Note: every value here is a machine-learned estimate of the named method's result; none was calculated or measured. Some random noise has been added.

For the Gd (hcp)/SiGe(001) interface with the Pt interstitial (remark: an idealized interface), the ML-r2SCAN segregation energy (dopant energy at the best interface site minus that inside the semiconductor) is -3.7 eV.
With exchange and correlation described by ML-HSE06, the binding energy (separated minus paired, all defects neutral) for a complex of a single C atom replacing Ge and the Co-on-Ge substitution at nearest-neighbour separation in germanium is about 0.5 eV.
In this work, the bulk-to-interface segregation energy for a single Ge atom replacing Si placed at the IrSn-on-Si(001) interface (remark: an idealized interface) at the ML-r2SCAN level is about -0.3 eV.
[ML-HSE06] The neutral complex binding energy for a single Pt atom replacing Si and substitutional Ta on neighbouring sites in Si (Fd-3m) is about 2.0 eV.
